compound  space group  system  theory  remark  (1-/0) acceptor level above the valence band [eV]
orthorhombic FeSi2  -  substitutional O impurity at the Si site  ML-r²SCAN with HSE06 band edges  further charges may be stable  0.9
K6O7Si2  P21/c  substitutional Cl impurity at the O site  ML-r²SCAN with HSE06 band edges  further charges may be stable  4.4
TlPt2Se3  P-3m1  I on Se's site  ML-HSE06 hybrid DFT  further charges may be stable  1.0
InIrMgZr  F-43m  substitutional vanadium impurity at the In site  ML-HSE06 hybrid DFT  further charges may be stable  0.5